These calculated values have been blurred a little, so none is exact

Crystal; Case; Theory; Result
ferroelectric orthorhombic HfO2; C substituting for O as a nearest neighbour of a single F atom replacing O; approximate HSE06; binding energy of the complex formed via C_O(-2) + F_O(-1) → C_O–F_O(-3) 0.21 eV
sapphire (Al2O3); Ti on Al's site next to interstitial H; approximate HSE06; transition level above valence band (+2/+1) 4.04 eV